Output of a DFT surrogate for materials that may not exist

Calculations on H21C17N11O5 (space group P-1) with ML-r2SCAN yield a mean lattice thermal conductivity with one isotope of each element at 300 K by the Boltzmann equation in r2SCAN of 1.53 W/(m K).

With an ML model of the study of adsorption in HSE06+D4 (starting from r²SCAN's structures), we obtain for the (0001) face of rhodium hafnium nitride Rh₈Hf₂₇N₂₄ (space group R32) an adsorption energy of H by HSE06+D4 of -0.60 eV.

With ML-r2SCAN, we obtain for TlAsS₂ (space group C2/c) an electronic permittivity by r2SCAN of 7.25.

With ML-r2SCAN, we obtain for the (1 1 3) face of iron arsenide Fe₃As (space group Cmcm) a surface energy of 1.25 J/m².

Calculations on La₁₂Al₅Sn intermetallic (space group Immm) with ML-r2SCAN yield a formation energy of -0.35 eV per atom.

With ML-r2SCAN, we obtain for VCoNiIr intermetallic (space group R-3) a plasma frequency of 2.98 eV.

With ML-r2SCAN, we obtain for Cu and Hg on each other's sites in Cu2HgGeTe4 (space group Pmn21) (charge: 0) an energy to exchange two nearby atoms of 0.21 eV.

With ML-HSE06, we obtain for the (0 1 0) face of copper zinc aluminum selenide CuZnAlSe₃ (space group Cm) (from the bulk band edges) an ionization energy of 5.60 eV.

With ML-r²SCAN+rVV10 with HSE06 band edges, we obtain for I4/mmm In(110) on Fm-3m CaSe(100) (remark: this method failed a lab check) an electron barrier of 1.15 eV.

With ML-r2SCAN, we obtain for Sc3InTe4S4O26 (space group P-1) a static dielectric constant of 12.8.

With ML-r2SCAN, we obtain for the francium copper hafnium sulfide Fr₂Cu₂HfS₄ (space group C2/m) a static dielectric constant of 18.5.

Calculations on the lutetium zirconium oxide Lu₂ZrO₅ (space group Cmcm) with ML-r2SCAN yield a shear modulus of 57 GPa.

With ML-r²SCAN+rVV10, we obtain for Al2SnS4 (space group P43212) a predicted band gap of 2.28 eV.

With ML-r2SCAN, we obtain for a-Mg₀.₆₁Al₀.₃₂Ta₀.₀₇O₁.₂₆₅ (remark: a learned potential made the glass) a formation energy of -2.94 eV/atom.

Calculations on a Zr dopant on an O site in beta-CaB₄O₇ with ML-r²SCAN with HSE06 band edges (remark: further charges may be stable) yield a transition level above valence band (0/-1) of 5.18 eV.

Calculations on CaB₄S₇ (space group Pmn2₁) with ML-r2SCAN yield a shear modulus of 47.1 GPa.

Calculations on Zr₅Ge₂C₃ (space group R-3m) with ML-r2SCAN yield a shear modulus of 112 GPa.

Calculations on Ca8Ce3Th3O20 (space group I4/m) with ML-r2SCAN yield an electron effective mass of 48 electron masses.

Calculations on La4GaAsSe2 (space group P2/m) with ML-r²SCAN+rVV10 yield a plasma frequency of 1.99 eV.

Calculations on RaNp6Tl9O23 (space group Fd-3m) with ML-PBEsol+U yield a static dielectric constant of 28.9.

With ML-r2SCAN, we obtain for the (10-13) surface of La7SbTe6Rh2Au (space group P-3m1) a work function of 3.54 eV.

With ML-r2SCAN, we obtain for the niobium oxide Nb₂O₅ (space group P6/mmm) a bulk modulus of 157 GPa.

Calculations on Pb(001) deposited on SiO₂(100) (rutile structure) with ML-r²SCAN+rVV10 with HSE06 band edges yield an electron barrier of 1.72 eV.

Calculations on ThNb2O7 (space group C2/m) (at 300 K) with ML-r2SCAN yield an isotopically pure lattice thermal conductivity of 2.79 W/(m K).